Estimates, from a fitted model

# ML-estimated rigidity modulus [GPa]; ML-estimated volume per atom [Å³]; ML-estimated Debye temperature [K]; ML-estimated thermal conductivity λ [W m⁻¹ K⁻¹]
Al6As (R-3m) 36.9 18.75 416 32
KNiBr3 8.8 27.5 159 1.0
SrNi2O3 54 12.74 403 4.9
LaSb3Rh 41.7 24.7 245 5.9
CrMnNi0.99N0.01 73 12.47 417 13
In0.094Fe0.846O (Fm-3m) 51 10.61 452 3.3
Ba1.9Ca0.1Mn2As2O 32.0 23.6 252 2.0
ZrBr4 6.2 33.3 127 0.9
Ba2RuCl4O18 14.0 14.22 260 1.5
OTe 24.0 18.92 221 4.3
Rh3O 82 12.45 359 22
LuCoSe3 (Pnma) 34.1 20.3 235 1.7
Ca3Si5 38.4 21.7 456 16
Zr2Zn6Ga3 61 16.34 346 22
Gd0.97Yb0.03 21.6 33.5 175 6.6
Ba5Nd8Zn4O21 61 15.07 372 1.8
Na2P2Se3O12 (C2/c) 25.4 13.19 361 2.1
Re0.4Rh0.6 180 13.94 456 55
Ba0.92Pd4Sb6.91Si5.09 35.9 22.1 260 4.7
Tb3Pt2Ga4 41.9 19.88 256 12
Yb2Zr2O7 (Fd-3m) 92 12.61 503 2.5
AuSi2 48.5 17.73 321 16
LaAl0.49Ni4.51 58 14.60 367 19
Ba4In10P11 28.8 26.3 258 2.0